Rough figures, taken from calculations and perturbed at random

Task: estimate the approximate HSE06 hybrid DFT result for Al_Si in beta-Si₃N₄ in P6₃/m.
Answer: charge-state transition level (0/-1) referenced to the VBM 0.39 eV

Q: What does approximate HSE06 hybrid DFT give for the Hᵢ-B_C complex in 4H-SiC?
A: The charge-state transition level (0/-2) referenced to the VBM is 2.8 eV.

Task: estimate the approximate HSE06 hybrid DFT result for the Va_Zn-Cu_Zn complex in wurtzite ZnO.
Answer: charge-state transition level (-1/-2) referenced to the VBM 0.92 eV

Task: estimate the approximate HSE06 hybrid DFT result for the Hᵢ-Be_Ga complex in zinc-blende GaSb (remark: at or just beyond a band edge in HSE06).
Answer: charge-state transition level (0/-2) referenced to the VBM 0.39 eV